Approximate values from a learned model for known or invented materials (not calculations)

CdZr2O5 in Cmcm / ML-HSE / high-frequency dielectric constant 3.7
ZnGa2SiO6 in Pbcm, No. 57, at 300 K / ML-r²SCAN / lattice thermal conductivity κ_l in the absence of isotopic disorder 5 W m-1 K-1
RuO2(101)/BaMoO3(100) stack / ML-r²SCAN+rVV10 (remark: this method failed a lab check) / work per unit area to separate the interface into two free surfaces 2.7 J/m²
PtTa on amorphous HfO2 with 2 O/nm² between them / ML-r²SCAN (remark: a learned potential made the glass; this method failed a lab check) / effective gate work function φ_m,eff 4.2 eV
Te2O5 in P21 / ML-r²SCAN / shear modulus G 39 GPa
Zr3Co2Ru in Cmmm, No. 65 / ML-r²SCAN / orientation-averaged linear expansion coefficient α(300 K) 7 ppm/°C
monoclinic MoO2(010) on a CaCd2P2(10-11) substrate, fit 3 / ML-r²SCAN+rVV10 with HSE06 band edges (remark: this method failed a lab check) / barrier height Φ_Bn 1.5 eV
Ba2CuO2(BO3) in P1, No. 1, O self-interstitial, in the growth that favours it most / ML-r²SCAN with HSE06 band edges (remark: further charges may be stable) / ΔH_f (E_F = E_VBM + E_g/2) 1.5 eV